| compound | symmetry | case | theory | remark | result |
|---|---|---|---|---|---|
| Er2BSi2 | Cmcm | (001) surface | ML-r2SCAN | - | vacuum work function 3.19 eV |
| Be$_{4}$Zr$_{3}$Si$_{2}$ | P-3m1, #164 | - | ML-revTPSS | - | estimated band-gap energy 0.00 eV |
| PtSi$_{64}$ | P-43m, #215 | - | ML-HSE06 | - | estimated band-gap energy 0.79 eV |
| film of a-Dy$_{2}$Si$_{2}$O$_{7}$ on InGaP$_{2}$ | - | - | ML-r²SCAN with hybrid band edges | a learned potential made the glass; this method failed a lab check; 4f levels left out | conduction band discontinuity (Dy$_{2}$Si$_{2}$O$_{7}$ relative to InGaP$_{2}$) 2.68 eV |
| SrSn3O7 | Pnma | neutral Sr vacancy, Sr-rich | ML-r²SCAN+U | - | formation enthalpy 10.93 eV |
| Y$_{5}$P$_{4}$S | I4/mmm, #139 | - | ML-r²SCAN+rVV10 | - | estimated band-gap energy 0.00 eV |
| C$_{4}$H$_{20}$N$_{18}$O$_{2}$ | P-1, #2 | - | ML-PBEsol+U | - | static dielectric constant ε$_{0}$ 4.63 |
| cubic CdSe(110)/ZnPtF$_{6}$(01-12) stack | - | - | ML-r²SCAN+rVV10 | this method failed a lab check | interfacial work of separation 0.40 J m-2 |